All values below are estimates from a machine-learned model of what the named method would give, not calculations or measurements. Some random noise has been added.

For one F atom in an interstitial position where C₄₉-TiSi₂ meets Ge(110) (remark: an idealized interface), the ML-predicted r2SCAN interfacial dopant segregation energy is -2.4 eV.
In the case of a vacancy with three Ge on neighbouring lattice sites in Si-I after capturing an extra Na atom between lattice sites, the incremental binding energy (separate cluster and interstitial minus the combined complex, all neutral) from ML-predicted HSE06 is 2.53 eV.
At the ML-predicted HSE06 level, the association energy for neutral defects (> 0 is attractive) for the N(i)-Zn(i) associate in monoclinic HfZrO4 (Pc, ordered arrangement of the alloy atoms) is about 3.9 eV.
The table lists the ML-predicted r2SCAN minimum segregation energy (interface minus semiconductor interior, at the most favourable site) for an extra Ru atom between lattice sites sitting between the Zr₃Si₂ film and the Ge(111) surface (remark: an idealized interface) as about -2.6 eV.
Within ML-predicted HSE06, the binding energy (positive if they attract) (between neutral defects) for the complex formed by F substituting for O and a Sr vacancy defect in tetragonal STO comes to 3.0 eV.
Modelling TiN(001)/La-terminated La₂SiO₅(010) with C impurities at 8.9e14 cm⁻² between film and substrate (remark: not checked against measurements) with ML-predicted r2SCAN, one finds that the relaxed film-substrate work of separation is about 0.5 J m⁻².
The table lists the ML-predicted r²SCAN+rVV10 interfacial work of separation for AgMg(110) deposited over Cl at a dose of 2.0e14 cm^-2 on GaN(10-10) (remark: this method failed its lab check) as about 1.27 J m⁻².
In the ML-predicted HSE06 description of the defect in α-Ge made by adding interstitial Au to the dopant-decorated vacancy P3V, the capture energy (drop in energy on adding one neutral interstitial to the neutral cluster) is 4.11 eV.
Using ML-predicted r2SCAN, we find that the segregation energy (best interface site versus semiconductor bulk, negative values favour pile-up) for one Fe atom in an interstitial position in the interfacial region of Hf₂Ni/Si(001) (remark: an idealized interface) is -2.6 eV.
Note that the ML-predicted HSE06 trap binding energy (last interstitial only, all species neutral, positive if trapped) for a vacant site bordered by one B in substitutional positions in diamond-cubic germanium (Fd-3m, cubic) with an interstitial Ru atom attached is 4.95 eV.
Question: For H on Se's site next to interstitial F in zinc-blende ZnSe (F-43m), what is the complex binding energy (neutral defects, energy cost of separating the pair) in ML-predicted HSE06? Answer: 2.47 eV.
Method: ML-predicted r2SCAN; property: best-site segregation energy (interface minus semiconductor interior); structure: the Mo interstitial at the buried interface of W (bcc)-covered Si(001) (remark: an idealized interface); value: -2.59 eV.
